# Approximate values from a learned model for real and hypothetical materials (not calculations)

crystal & space group & theory & c$_V$(298 K) [kJ/(kg K)] \\
\hline
SV2Se4 & C2/m & ML-DFT (r2SCAN) & 0.364 \\